Estimated by a model fitted to DFT

cubic In2O3, Mn-Be pair (Mn_In–Be_In)
functional: ML-HSE06
pair binding energy (neutral defects, > 0 is attractive): 0.89 eV

wurtzite AlN (space group P63mc), vacancy of Al next to interstitial N
functional: ML-predicted HSE06
pair binding energy ((V_Al-N_i) (q = +2) formed from V_Al (q = +1) + N_i (q = +1), > 0 is attractive): 3.84 eV

α-quartz SiO2 (space group P3221), Cu on Si's site next to Ge on Si's site
functional: estimated HSE06
pair binding energy ((Cu_Si-Ge_Si) (q = +1) formed from Cu_Si (q = +1) + Ge_Si (q = 0), > 0 is attractive): 0.13 eV

β-Ga2O3 (space group C2/m), Sr on Ga's site next to a vacancy of O
functional: ML-HSE06
pair binding energy (Fermi energy at the conduction band edge, > 0 is attractive): 0.54 eV

GaSb, F-F pair (F_Sb–F_Sb)
functional: ML-HSE06
pair binding energy ((F_Sb-F_Sb) (q = 0) formed from F_Sb (q = 0) + F_Sb (q = 0), > 0 is attractive): 1.16 eV

anatase O2Ti, Si-F pair (Si_Ti–F_O)
functional: estimated HSE06
pair binding energy (Fermi level at the host's own trapped hole's level, > 0 is attractive): -0.01 eV

m-O2Zr, Cl-W pair (Cl_i–W_Zr)
functional: ML-predicted HSE06
pair binding energy (Fermi energy at the conduction band edge, > 0 is attractive): 0.41 eV

MgO, Ti-La pair (Ti_Mg–La_Mg)
functional: ML-predicted HSE06
pair binding energy ((La_Mg-Ti_Mg) (q = +2) formed from La_Mg (q = +1) + Ti_Mg (q = +1), > 0 is attractive): -0.33 eV

alpha-SnO (space group P4/nmm), Si on Sn's site next to interstitial H
functional: ML-predicted HSE06
pair binding energy (neutral defects, > 0 is attractive): 0.44 eV

4H-CSi, Al-Al pair (Al_Si–Al_Si)
functional: ML-HSE06
pair binding energy (Fermi energy at mid-gap, > 0 is attractive): -0.52 eV

baddeleyite-type HfO2, Te-Mn pair (Te_O–Mn_Hf)
functional: estimated HSE06
pair binding energy ((Mn_Hf-Te_O) (q = +3) formed from Mn_Hf (q = +1) + Te_O (q = +2), > 0 is attractive): 2.48 eV

GaN, Sr-O pair (Sr_Ga–O_N)
functional: ML-estimated HSE06
pair binding energy (neutral defects, > 0 is attractive): 3.82 eV

zircon (O4SiZr), complex formed by an interstitial vanadium atom and Zr-site W
functional: estimated HSE06
pair binding energy ((W_Zr-vanadium_i) (q = -2) formed from W_Zr (q = -1) + vanadium_i (q = -1), > 0 is attractive): 2.13 eV

alpha-Al2O3 (space group R-3c), Ba on Al's site next to Ba on Al's site
functional: estimated HSE06
pair binding energy ((Ba_Al-Ba_Al) (q = -2) formed from Ba_Al (q = -1) + Ba_Al (q = -1), > 0 is attractive): 0.17 eV

GaInO4Zn (space group P2/m), Si-Ba pair (Si_Zn–Ba_Zn), ordered mixed crystal
functional: ML-HSE06
pair binding energy ((Ba_Zn-Si_Zn) (q = +2) formed from Ba_Zn (q = 0) + Si_Zn (q = +2), > 0 is attractive): 0.29 eV

wurtzite beryllium oxide (space group P63mc, No. 186), pair made of Ag replacing Be and a F interstitial defect
functional: estimated HSE06
pair binding energy (neutral defects, > 0 is attractive): 1.2 eV